Estimated by a model fitted to DFT

Within ML-estimated hybrid DFT (HSE06), F on Te's site next to Sc on Cd's site in zinc-blende CdTe [F-43m] is found to have an E$_{b}$ (energy released on pairing) for (F$_\text{Te}$–Sc$_\text{Cd}$)$^{2+}$ formed from F$_\text{Te}^{1+}$ + Sc$_\text{Cd}^{1+}$ of -0.05 eV.
A N$_\text{O}$-Vac$_\text{O}$ pair in wurtzite BeO [P6$_{3}$mc] was studied in ML-predicted hybrid DFT (HSE06) (remark: shallow levels aren't counted), where its transition level ε(2+/1+) measured from the VBM equals 1.32 eV.